At the ML-r2SCAN+rVV10 level, a-TiScHfSiOx (Ti:Sc:Hf:Si = 56:22:17:5) (remark: a learned potential made the glass) shows a formation energy relative to the pure elements of -3.47 eV/atom.
According to ML-DD-RSH-CAM with spin-orbit coupling, ZnInAsS [Pca21] has an estimated Eg of 1.57 eV.
At the ML-r2SCAN+rVV10 with HSE06 band edges level, In (101)/La2SiO5 (−101) (X1 oxyorthosilicate structure) shows a φBn of 2.45 eV.
At the ML-r2SCAN meta-GGA level, Na in Au at 800 K shows a Gibbs energy of GB segregation of -0.22 eV.
At the ML-r2SCAN+U level, K2Rb2Na2FeCuF12 [P-4] shows a conduction-band effective mass of 17.6 m₀.
According to ML-HSE06 hybrid DFT, Y3Nb4CuC4O20 [Cmc21] has an estimated Eg of 1.90 eV.
At the ML-HSE06, on the structure from r2SCAN+U level, Cs9Tl4Mo4F31 [R-3m] shows an electronic dielectric constant of 2.39.
According to ML-r2SCAN meta-GGA, a-SiO2/(La,P)Ox/a-HfO2 (La:P = 75:25 in the interlayer) (remark: a learned potential made the glass; this method failed a lab check; the HfO2 is largely crystalline) has a gate threshold voltage shift of -0.558 V.